Estimated by a model fitted to DFT

When Si on Sn's site next to interstitial H in α-SnO is calculated with surrogate HSE06, the reaction energy gain for Si_Sn(0) + H_i(+1) → Si_Sn–H_i(+1) is 0.44 eV.
We ran estimated HSE06 on a single Li interstitial paired with the F-on-O substitution at nearest-neighbour distance in α-quartz SiO2 and found that its charge-conserving binding energy for F_O(-1) + Li_i(-1) → F_O–Li_i(-2) is -0.03 eV.